compound	symmetry	theory	predicted band gap with spin-orbit coupling [eV]
Ga4SiNi7SnPd7	F-43m	ML-DFT (r2SCAN)	0.00
Zn6Ga12Sn	R-3m, No. 166	ML-DFT (r2SCAN)	0.00